We used a machine-learned model to estimate what the named method would give for every value below; these are not calculations or measurements. Some random noise has been added.

For substitutional silicon on the Ge site at the interface of Ge(001) with an overlayer of LaGe (relaxed from COD 7222537) (remark: an idealized interface), the surrogate DFT-r2SCAN interfacial segregation energy is -0.2 eV.
The predicted dopant segregation energy (positive if the dopant prefers the semiconductor interior to every interface site) for a substitutional indium atom at the a-TiZrO4/Ge(001) interface (remark: an idealized interface; a learned potential made the glass), using surrogate DFT-r2SCAN, is about -0.6 eV.
Method: surrogate DFT-r2SCAN; property: interfacial segregation energy (energy at the preferred interface site, taking the semiconductor interior as zero); structure: an interstitial ruthenium atom where a-Nb0.9Ti0.1O2.45 meets SiGe(001) (remark: an idealized interface; a learned potential made the glass); value: 0.3 eV.
We consider a single niobium interstitial at the ZrSi2/Si(110) interface (remark: an idealized interface), for which the surrogate DFT-r2SCAN interfacial segregation energy (energy at the preferred interface site, taking the semiconductor interior as zero) is -1.8 eV.
With the surrogate DFT-r2SCAN functional, the segregation energy (final minus initial energy as the dopant leaves the semiconductor interior for the best interface site) for one tellurium atom in place of a host Ge atom at the junction of WSi2 and Ge(001) (remark: an idealized interface) works out to -2.1 eV.
The surrogate DFT-r2SCAN data give the dopant segregation energy (positive if the dopant prefers the semiconductor interior to every interface site) for a substitutional tin atom located at the Ge(001)/PdCu (relaxed from COD 9008813) boundary (remark: an idealized interface) as about -0.56 eV.
For the gold interstitial at the junction of ZrW2 and Si(001) (remark: an idealized interface), the surrogate DFT-r2SCAN interfacial segregation energy is -3.1 eV.
Next is one beryllium atom in place of a host Si atom at an interface site in the In/SiGe(001) stack (remark: an idealized interface), where surrogate DFT-r2SCAN puts the segregation energy (negative when the best interface site is more stable than a site inside the semiconductor) at about -0.41 eV.
The value we adopt for the surrogate DFT-r2SCAN segregation energy (energy change on moving the dopant from inside the semiconductor to its most stable interface site) of an interstitial lithium atom at the Cr3Si/Si(110) interface (remark: an idealized interface) is about -0.7 eV.
At the surrogate DFT-r2SCAN level, the dopant segregation energy for an interstitial palladium atom at the SiGe(001) face beneath a layer of a-Al0.6Hf0.4O1.7 (remark: an idealized interface; a learned potential made the glass) is about 0.09 eV.
For magnesium occupying one Si site at the Si(001) face beneath a layer of NbGe2 (CrSi2 type) (remark: an idealized interface), surrogate DFT-r2SCAN gives the segregation energy per atom (most stable interface position minus a position inside the semiconductor) as -2.72 eV.
For interstitial sodium at the boundary between Si(001) and a film of HfIr3 (remark: an idealized interface), the interface segregation energy (referenced to the dopant inside the semiconductor, negative if the best interface site attracts it) at the surrogate DFT-r2SCAN level of theory is -1.77 eV.
In this work, the interface segregation energy (lowest-energy interface site minus semiconductor bulk site) for the selenium-on-Si substitution at the boundary between Si(001) and a film of PdGe (MnP type) (remark: an idealized interface) at the surrogate DFT-r2SCAN level is -2.0 eV.
Surrogate DFT-r2SCAN | the Se_Si substitutional defect at the interface that Si(111) forms with La4Rh3 (remark: an idealized interface) | best-site segregation energy (interface minus semiconductor interior) | about -2.61 eV
The surrogate DFT-r2SCAN number for the segregation energy per dopant atom of substitutional arsenic on the Si site at the plane of contact between Os (hcp) and SiGe(001) (remark: an idealized interface) is -0.90 eV.
